Approximate values from a learned model (not simulated directly):

Q: What does ML-r²SCAN give for a neutral Ti vacancy in TiIr3 (Pm-3m) (Ti-rich)?
A: The defect formation energy is 5.6 eV.

Task: estimate the ML-r²SCAN result for Ru2RaO6 (#162) (300 K).
Answer: lattice thermal conductivity κl in the absence of isotopic disorder 6 W/mK

Task: estimate the ML-r²SCAN result for a RhIn contact to GaSb (001).
Answer: interfacial energy 0.5 J/m²

Task: estimate the ML-r2SCAN+rVV10 with HSE06 band edges result for AgMg (110) on top of LaPO4 (010) (monazite type).
Answer: electron injection barrier 2.6 eV